Estimated by a model fitted to DFT

MgO (magnesia), carbon-for-magnesium substitution neighboring a missing oxygen atom; surrogate HSE06; binding energy (positive if they attract) (C_Mg(0) + v_O(0) → C_Mg–v_O(0)) 1.33 eV
monoclinic hafnium dioxide (P2_1/c), cadmium-for-hafnium substitution neighboring a lutetium-for-hafnium substitution; ML-predicted HSE06; binding energy (positive if they attract) (Cd_Hf(0) + Lu_Hf(0) → Cd_Hf–Lu_Hf(0)) 0.84 eV
InGaZnO4 (IGZO) (P2/m), beryllium-for-indium substitution neighboring a lanthanum-for-indium substitution, chemically ordered alloy; ML-estimated HSE06; binding energy (positive if they attract) (between neutral defects) 0.52 eV
HfZrO4 (HZO) (Pc), iron-for-zirconium substitution neighboring a phosphorus-for-oxygen substitution, chemically ordered alloy; ML-predicted HSE06; binding energy (positive if they attract) (Fe_Zr(-1) + P_O(+1) → Fe_Zr–P_O(0)) 1.43 eV
4H-silicon carbide (P6_3mc), tin-for-carbon substitution neighboring a missing carbon atom; ML-estimated HSE06; binding energy (positive if they attract) (between neutral defects) 2.41 eV
GaAs (gallium(III) arsenide), aluminum-for-gallium substitution neighboring a titanium-for-gallium substitution; estimated HSE06 (remark: shallow levels aren't counted); transition level above valence band (+1/0) 0.66 eV
AlN (aluminum nitride), arsenic-for-nitrogen substitution neighboring a tantalum-for-aluminum substitution; surrogate HSE06 (remark: shallow levels aren't counted); transition level above valence band (+1/0) 4.2 eV
bixbyite yttrium(III) oxide (Ia-3), Pd(i) migration, 3+ charge state; ML-estimated r2SCAN; migration barrier 1.62 eV
diamond-cubic carbon (Fd-3m), vacancy-assisted diffusion of substitutional iodine on carbon sites, neutral charge state; ML-r2SCAN; migration barrier 9.74 eV
tetragonal stannous oxide (P4/nmm), In(i) migration, 3+ charge state; ML-r2SCAN; migration barrier 0.81 eV
GaN (gallium(III) nitride), selenium-for-nitrogen substitution neighboring a tungsten-for-gallium substitution; ML-HSE06 (remark: shallow levels aren't counted); transition level below conduction band (+4/+3) 2.57 eV
β-silicon nitride (P6_3/m), vacancy-assisted diffusion of substitutional phosphorus on nitrogen sites, 1- charge state; ML-estimated r2SCAN; migration barrier 4.76 eV